Surrogate-model predictions

Q: What does ML-predicted HSE06 give for Sn on W's site next to Zn on W's site in bulk 2H-WSe2?
A: The neutral complex dissociation energy is 0.39 eV.